These calculated values have been blurred a little, so none is exact.

With exchange and correlation described by approximate HSE06, the metastable transition level below conduction band (+7/+6) for the Cu(i)–C(O) pair in monoclinic hafnium oxide (P21/c) (remark: C_O–Cu_i(+7) may not be converged; a level of C_O–Cu_i may be missing) is about 2.6 eV.
As for P on Si's site next to Ti on Hf's site in HfSiO4 (I41/amd) (remark: P_Si–Ti_Hf(-5) may not be converged), the metastable transition level below conduction band (-4/-5) with approximate HSE06 comes out at about 0.72 eV.
What does approximate HSE06 give for the metastable transition level below conduction band (+7/+6) of N(O) in ferroelectric orthorhombic hafnium oxide (remark: the host may rearrange around N_O(+7); N_O(+7) may not be converged)? 4.7 eV.
Approximate HSE06 predicts the metastable transition level below conduction band (+2/+1) for the Si(Ga)–Se(As) pair in zinc-blende gallium arsenide (F-43m) to be 0.62 eV.
The metastable transition level below conduction band (+1/0) obtained with approximate HSE06 for Ca on Y's site next to N on O's site in cubic Y2O3 (Ia-3) is about 2.90 eV.
For the Va(Ti)–F(O) pair in rutile (titanium dioxide) (remark: sensitive to the host's soft mode; the host may rearrange around F_O–v_Ti(0); F_O–v_Ti can rearrange into a lower defect), the metastable transition level below conduction band (0/-1) at the approximate HSE06 level of theory is 2.3 eV.
We report the approximate HSE06 metastable transition level below conduction band (0/-1) for the Va(Zn)–Va(S) pair in zinc-blende ZnS as 0.31 eV.
The metastable transition level below conduction band (-1/-2) obtained with approximate HSE06 for the O(i)–Ti(Hf) pair in ferroelectric orthorhombic hafnium oxide is about 3.88 eV.
For the metastable transition level below conduction band (+2/+1) for the O(i)–Si(N) pair in beta-silicon nitride (P63/m) (remark: Si_N–O_i(+1) can rearrange into a lower defect; the host may rearrange around Si_N–O_i(+1); Si_N–O_i can rearrange into a lower defect), the approximate HSE06 value is about 4.72 eV.
System: Si on Ga's site next to interstitial H in CuAu-I ordered InGaAs2 (P-4m2, an ordered alloy) (remark: Si_Ga–H_i(+2) can rearrange into a lower defect); functional: approximate HSE06; metastable transition level below conduction band (+2/+1): about -0.27 eV.
Method: approximate HSE06; property: metastable transition level below conduction band (+1/0); structure: the La(Zr)–Cl(O) pair in monoclinic zirconia (P21/c); value: 4.39 eV.
The approximate HSE06 functional places the metastable transition level below conduction band (+5/+4) for the N(O)–Al(Zn) pair in IGZO (P2/m, long-range-ordered alloy) (remark: Al_Zn–N_O(+5) has rearranged away from the named sites; Al_Zn–N_O(+5) may not be converged; the host may rearrange around Al_Zn–N_O(+5)) at 1.5 eV.
With the approximate HSE06 functional, the metastable transition level below conduction band (+3/+2) for the Va(O)–Va(O) pair in bixbyite indium oxide works out to about 2.1 eV.
Our approximate HSE06 estimate of the metastable transition level below conduction band (+1/0) for the H(i)–Va(N) pair in h-boron nitride (P63/mmc) is about 4.69 eV.
Turning to the Sb(Sn)–N(O) pair in rutile tin dioxide (P42/mnm), the approximate HSE06 metastable transition level below conduction band (+5/+4) amounts to about 1.9 eV.
The approximate HSE06 functional places the metastable transition level below conduction band (-1/-2) for the H(i)–Li(Mg) pair in B1 magnesium oxide at 1.9 eV.
Within approximate HSE06, the metastable transition level below conduction band (-1/-2) for Va(O) in wurtzite beryllium oxide comes to about 1.0 eV.
